Machine-learning estimates, not calculations

- LaLuO3(100) [Pnma] covered by MnBi(10-10) [P63/mmc]: estimated r2SCAN+rVV10 (remark: this method failed a lab check: work of separation) work of separation 1.22 J/m²
- MgSiAs2(100) [I-42d] covered by WN(10-10) [P-6m2]: estimated r2SCAN+rVV10 (remark: this method failed a lab check: work of separation) work of separation 1.02 J/m²